## BaGa<sub>4</sub>P<sub>2</sub>O<sub>12</sub> (I4/m)
ML-DFT (r2SCAN) results
intensity of the strongest infrared line: 3353 km/mol